Estimates from a network trained on simulations (not simulated directly)

Within ML-r2SCAN+rVV10 with HSE06 band edges, TiIr3(110) (Pm-3m)/Cu2HgSiTe4(001) (I-42m) (remark: this method failed a lab check) is found to have a Schottky barrier height for electrons of 0.42 eV.
K(111) (Im-3m)/CdSe(110) (F-43m) was studied in ML-r2SCAN+rVV10 with HSE06 band edges (remark: this method failed a lab check), where its Schottky barrier height for electrons equals -0.36 eV.
NiB(110) (Cmcm)/ZnGeAs2(110) (I-42d) was studied in ML-r2SCAN+rVV10 with HSE06 band edges (remark: this method failed a lab check), where its Schottky barrier height for electrons equals 0.64 eV.
I4/mcm Zr2Si(101) on Cmcm Sr3Sn2O7(100) was studied in ML-r2SCAN+rVV10 with HSE06 band edges (remark: this method failed a lab check), where its Schottky barrier height for electrons equals -0.09 eV.